Machine-learning estimates, not calculations

Formula, Symmetry, Case, Functional, Remark, Result
alpha-GaN, -, Si incorporated on the N sublattice neighboring Al incorporated on the Ga sublattice, ML-estimated hybrid DFT (HSE06), shallow levels aren't counted, transition level above valence band (+3/+1) 0.46 eV
HfSiO4, I41/amd, Cl in an interstitial position neighboring antisite Si on the Hf sublattice, surrogate hybrid DFT (HSE06), shallow levels aren't counted, transition level above valence band (-2/-3) 5.79 eV
diamond-cubic Ge, Fd-3m, Re on Ge's site next to Sb on Ge's site, ML-predicted hybrid DFT (HSE06), shallow levels aren't counted, transition level above valence band (+1/0) 0.65 eV
m-HfO2, -, Ni in an interstitial position neighboring Zr incorporated on the Hf sublattice, ML-hybrid DFT (HSE06), shallow levels aren't counted, transition level above valence band (-1/-2) 5.43 eV